Ag(001) in contact with rock salt-type LiF(110) | ML-r2SCAN+rVV10 (remark: this method failed a lab check) | work of separation: 0.5 J/m²
orthorhombic GaLu3O6 in Cmc21, no. 36 | ML-HSE06 | electronic permittivity: 3.7